Rough figures, taken from calculations and perturbed at random.

Entry for monolayer InSe on a ZrSiS electrode (remark: this method failed a lab check: a barrier's change between two contacts, against spectra): approximate r2SCAN+rVV10 with HSE06 band edges Schottky barrier to the conduction band = 0.77 eV.
System: Cr(110) on HfO2(111) (baddeleyite structure) (remark: this method failed a lab check: a work of adhesion's change between two substrates); functional: approximate r2SCAN+rVV10; separation work: about 2.2 J m⁻².
Using approximate HSE06 hybrid DFT, we find that the metastable double donor level (+2/+1) below Ec for a complex of an interstitial N atom and a Si-on-C antisite in 4H-silicon carbide (remark: Si_C–N_i can rearrange into a lower defect) is about 1.51 eV.
Property: acceptor level (0/-1) above Ev; system: Pt on Si's site next to interstitial Li in diamond cubic Si (Fd-3m); approximate HSE06 hybrid DFT value: 0.3 eV.
Our approximate r2SCAN meta-GGA estimate of the segregation energy from bulk Si0.25Ge0.75 for lead replacing germanium or silicon at the interface between the Ge layer and the Si0.25Ge0.75(001) substrate (0.79×10¹⁴ atoms/cm²) (remark: the alloy is an ordered stand-in) is -0.06 eV.
This section concerns O as an interstitial at the interface of GaAs on Ge(001) (1.55×10¹⁴ per cm²) (remark: a nearly equal site gives another shift), whose energy change on moving the impurity from bulk germanium to the interface in approximate r2SCAN meta-GGA is about -0.1 eV.
The entry for Cs2O(0001) (R-3m) on a CdSe(10-10) (P63mc) substrate records the approximate r2SCAN+rVV10 with HSE06 band edges electron barrier from CdSe into Cs2O as 1.95 eV.
For the segregation energy from bulk GaAs for germanium substituted for gallium or indium at the interface between In0.5Ga0.5P and the GaAs(001) substrate (1.56×10¹⁴ atoms/cm²), the approximate r2SCAN meta-GGA value is 0.0 eV.
Approximate HSE06 hybrid DFT ΔEm for 3D migration for Mo interstitial migration in zinc-blende gallium arsenide (charge state +2, unpaired electrons: 2) (remark: If the spin changes on the way, to 4 unpaired electrons, the barrier in r2SCAN could be as low as 1.17 eV; If the spin changes on the way, to 4 unpaired electrons, the barrier in HSE06 could be as low as 1.20 eV): 1.23 eV.
The Schottky barrier to the conduction band that approximate r2SCAN with HSE06 band edges assigns to an Er5Si3/InAlAs2(110) Schottky contact (remark: this method failed its lab check; 4f levels left out) is 0.35 eV.
Turning to Mn interstitial migration in monoclinic zirconia (charge state +3, unpaired electrons: 4), the approximate r2SCAN meta-GGA Em along [1 0 1] amounts to 2.35 eV.
Based on approximate r2SCAN+rVV10, the ideal work of separation (W_sep) for the Ag2SO4(011) (Fddd)/Si3Ge(110) (P-4m2) [diamond structure (100)] interface is estimated at 1.74 J m⁻².
For the pairing energy (isolated defects minus complex) for neutral pair from neutral constituents of Zn on Al's site next to Zr on Al's site in wurtzite AlN (P63mc), approximate HSE06 hybrid DFT yields about 4.09 eV.
In approximate HSE06 hybrid DFT, the metastable triple donor level (+3/+2) above Ev associated with N at the O position in monoclinic zirconia is about 1.4 eV.
For N on O's site next to N on O's site in alpha-SnO (P4/nmm), approximate HSE06 hybrid DFT gives the pairing energy (isolated defects minus complex) for neutral pair from neutral constituents as -0.1 eV.
The approximate HSE06 hybrid DFT result for the pairing energy (isolated defects minus complex) for Na_Zn^-1 + V_Zn^+1 -> (Na_Zn–V_Zn)^0 of a complex of a Zn vacancy and Na at the Zn position in wurtzite zinc oxide (#186) (remark: the host may rearrange around Na_Zn–v_Zn(0); a level of Na_Zn may be missing) is about 1.01 eV.
For the junction between SiGe (12.5% Ge) and SiGe (25% Ge) grown on Si0.75Ge0.25(001), the electron barrier from Si0.875Ge0.125 into Si0.75Ge0.25 expected from approximate HSE06 with spin–orbit coupling is about 0.00 eV.
